# Predictions of a model fitted to DFT for known or invented materials

Crystal & Space group & Functional & Result \\
\hline
Ti$_{7}$N$_{6}$ & No. 148 & ML-GGA-PBEsol & bulk modulus 261 GPa \\
BaGd2AsO6(O2) & P2/m & ML-HSE06 & estimated band-gap energy 2.74 eV \\